Estimates, from a fitted model

compound | ML-estimated bulk modulus [gigapascals]
Li₂RhPd₃ (No. 12) | 130
Eu₀.₉₅Ca₀.₀₅Pt₃Si₀.₃₂ | 160
ZnN6 (Fddd) | 20
CrAs₀.₂₅Sb₀.₇₅ | 90
Na3Nd2Br9 | 19
CrSeH | 34
La21Fe8Ge12S7 | 71
V2Sn4O9 | 51